Neural-network predictions for real and hypothetical materials (not simulated directly):

When Hf2Fe3Ge (hafnium iron germanide) (R-3m, #166) is calculated with ML-r2SCAN meta-GGA, the modulus of rigidity is 102 GPa.

When Co and Ge on each other's sites in BaCo2Ge2 (I4/mmm) (charge: 0) is calculated with ML-r2SCAN meta-GGA, the close anti-site pair energy is 2.57 eV.

We ran ML-r2SCAN meta-GGA on OsZn6 intermetallic (P4/nbm, #125) and found that its ħω_p is 4.20 eV.

When Ba6Y2BeCr4Mo2O20 (P1, #1) is calculated with ML-r2SCAN+U and HSE06, the static ε_r is 21.0.

We ran ML-r2SCAN meta-GGA on Pr2SbO5F (P21/c) and found that its electron effective mass m* is 0.62 m0.

We ran ML-r2SCAN+rVV10 on Ru2Cu3Sb5 (C2/m) and found that its predicted bandgap energy is 0.00 eV.

We ran ML-r2SCAN with HSE06 band edges on a missing As atom (VAs) in Ga5Al5BiSb7As2 (P1, #1) (remark: further charges may be stable) and found that its acceptor level (0/-) above E_v is 0.45 eV.

We ran ML-r2SCAN meta-GGA on a (001)-oriented surface of KLa5Te4 (potassium lanthanum telluride) (I4/m, #87) and found that its E_vac − E_F is 2.35 eV.

We ran ML-HSE06 with spin–orbit coupling on the InxAl1−xP (x = 0.8125)/InxAl1−xSb (x = 0.125) heterojunction on a (001) AlSb substrate (remark: this method failed a lab check) and found that its conduction band offset ΔE_c (positive if lower in In0.8125Al0.1875P) is 0.91 eV.

We ran ML-HSE06 hybrid DFT on Cu2PbGeBr8 (P2/m) and found that its predicted bandgap energy is 0.90 eV.

When Ti3MoC4 (titanium molybdenum carbide) (Pm-3m, #221) is calculated with ML-r2SCAN meta-GGA, the modulus of rigidity is 214 GPa.

When ScCr (Pm-3m) is calculated with ML-r2SCAN meta-GGA, the intrinsic resistivity at 300 K is 42.3 μΩ-cm.

When VIr12Ni10B6 (vanadium iridium nickel boride) (Fm-3m, #225) is calculated with ML-r2SCAN meta-GGA, the predicted bandgap energy is 0.00 eV.

We ran ML-HSE06 hybrid DFT on SrAu(NO3)4 (P2_1/c, #14) and found that its predicted bandgap energy is 3.14 eV.

We ran ML-r2SCAN+U, with HSE06's ε∞ on Mg2TiO3 (magnesium titanium oxide) (P-3m1, #164) and found that its static ε_r is 11.7.

When the (100) surface of Nb4BS4 (I4/mcm) is calculated with ML-r2SCAN meta-GGA, the surface energy γ is 0.03 J/m².